Surrogate-model predictions

Q: What does surrogate HSE06 give for the Mg_Ti-Mn_Sr complex in tetragonal SrTiO3 [I4/mcm]?
A: The binding energy of the neutral pair is 0.84 eV.

Q: What does ML-estimated HSE06 give for Sr on Al's site next to Sr on Al's site in sapphire (Al2O3)?
A: The binding energy of the pair in charge state 0 is 1.01 eV.

Task: estimate the ML-HSE06 result for S substituting for O next to a Zn atom occupying a Si site in α-quartz SiO2.
Answer: binding energy of the pair in charge state 0 4.07 eV

Task: estimate the ML-estimated HSE06 result for the first-neighbour pair formed by Sr substituting for Ti and a single Ge atom replacing Ti in rutile TiO2.
Answer: binding energy, neutral complex from neutral partners 0.31 eV

Task: estimate the surrogate HSE06 result for a single N atom replacing C next to one Zn atom in place of a host C atom in diamond.
Answer: fixed-charge binding energy for N_C(+1) + Zn_C(-1) → N_C–Zn_C(0) 3.6 eV

Q: What does ML-HSE06 give for a nearest-neighbor pair of a Cl_i interstitial and Sn substituting for Si in Si2N2O [Cmc21]?
A: The energy lowering upon pairing, Sn_Si(0) + Cl_i(-1) → Sn_Si–Cl_i(-1) is 0.85 eV.

Q: What does ML-HSE give for Pt on Si's site next to interstitial vanadium (V, which isn't a vacancy) in diamond cubic Si [Fd-3m]?
A: The binding energy of the complex ((Pt$_{\mathrm{Si}}$–vanadium$_{\mathrm{i}}$)$^{•}$ from Pt$_{\mathrm{Si}}^{×}$ + vanadium$_{\mathrm{i}}^{•}$, isolated defects minus complex) is 1.24 eV.

Q: What does surrogate HSE06 give for a nearest-neighbor pair of interstitial Co and O in place of one In atom in bixbyite In2O3?
A: The binding energy for O_In(0) + Co_i(+1) → O_In–Co_i(+1) is 2.29 eV.